Calculated results with some random noise added

monoclinic ZrO2, first-neighbour pair formed by the Al_Zr substitutional defect and one Cl atom in place of a host O atom; approximate HSE06 (remark: the host may rearrange around Al_Zr–Cl_O(+4); the host may rearrange around Al_Zr(+1); the host may rearrange around Cl_O(+3)); binding energy (Fermi level at the host's own trapped hole's level) 2.09 eV
alpha-quartz SiO2 in P3221, B on the Si sublattice next to B substituting for Si; approximate HSE06 (remark: the host may rearrange around B_Si–B_Si(0)); 0/-1 level, VBM-referenced 3.1 eV